These calculated values have been blurred a little, so none is exact

## sinoite (Si2N2O), nearest-neighbour configuration of a single C atom replacing N and a vacant O site
approximate HSE06 results
neutral complex dissociation energy: 0.02 eV